crystal  space group  functional  permittivity at 633 nm (ε1)
Gd5Ru19P12  P-62m  ML-r²SCAN  6.7
cubic Ca2InAl  Fm-3m  ML-r²SCAN  -8.5
trigonal Ba9Y10Sn12Bi20Sb2  P-3  ML-r²SCAN+rVV10  7.8
tetragonal Ti2Al8Ir4Pd  P4/mmm  ML-r²SCAN  -1.0
tetragonal Cu2Au3In4Sn  P-4m2  ML-r²SCAN  -21.6
tetragonal Ba2W3Ga4Si  P-4m2  ML-r²SCAN  2.1
trigonal NpCr2Bi3Se8  P-3m1  ML-r²SCAN+rVV10  13.6
tetragonal Zr2NiPtCu2Al2  P-4m2  ML-r²SCAN  2.0
PtZr2  P4/nmm  ML-r²SCAN  -5.3
ScAuSi2  P21/m  ML-r²SCAN  3.4
tetragonal Zn3Ir2Cu  P4/mmm  ML-r²SCAN  -5.0
Mg4Zn3Rh  P4/mmm  ML-r²SCAN  -22.4